# Approximate values from a learned model for known or invented materials (not first-principles results)

an ML model of the study of adsorption in HSE06 (starting from r2SCAN's structures) gives a tetragonal VSiAs(001) slab (P4/nmm) a HSE06 adsorption energy of H of -0.03 eV. ML-r²SCAN predicts that an orthorhombic Zr2CrSi6(001) slab (Fddd) has a hydrogen adsorption energy calculated with the r²SCAN functional of -0.29 eV. an ML model of the study of adsorption in HSE06 (starting from r2SCAN's structures) gives a rhombohedral Ca3AgZn8(10-11) slab (R3m) a HSE06 adsorption energy of C of 3.29 eV. an ML model of the study of adsorption in HSE06 (starting from r2SCAN's structures) gives an orthorhombic Ag2GeSSe2(010) slab (Imm2) a HSE06 adsorption energy of H of 0.75 eV. ML-r²SCAN predicts that a rhombohedral Zr3O(10-11) slab (R32) has a fluorine adsorption energy calculated with the r²SCAN functional of -3.16 eV. ML-RPBE gives an orthorhombic WCo5Pt6(010) slab (Pbam) an E_ads(O) from RPBE of 0.48 eV. ML-RPBE gives a monoclinic Hf2Nb2N3(31-1) slab (C2/m) an E_ads(C) from RPBE of 1.16 eV. ML-BEEF-vdW, on RPBE's structures gives an orthorhombic Ba9Y2Ni6Pb9(111) slab (Pma2) a ΔE_ads of C* (DFT, BEEF-vdW) of 2.61 eV. an ML model of the study of adsorption in HSE06 (starting from r2SCAN's structures) gives the (20-1) surface of InFe5Se8 (C2/m) a HSE06 adsorption energy of O of 1.86 eV. ML-RPBE predicts that a rhombohedral Cr2Be17(0001) slab (R-3m) has an E_ads(H) from RPBE of -0.62 eV. ML-RPBE gives a hexagonal MgNb2Cu5Bi2Pd18(10-11) slab (P63/mmc) an E_ads(H) from RPBE of -0.38 eV. ML-RPBE gives a tetragonal TiFe2Co3(001) slab (P4/mmm) a CO adsorption energy (RPBE) of -1.84 eV. ML-RPBE gives a tetragonal NNi3(112) slab (I4/mmm) an E_ads(Cl) from RPBE of -0.93 eV. ML-RPBE gives a tetragonal CrNi14Si(001) slab (P4/mmm) an OH adsorption energy (RPBE) of -0.19 eV. ML-RPBE gives a monoclinic W5ReSc12(31-1) slab (P2/m) an E_ads(O) from RPBE of -3.30 eV. ML-RPBE predicts that a tetragonal Ti2FeAu(101) slab (P4/mmm) has an E_ads(H) from RPBE of -0.68 eV.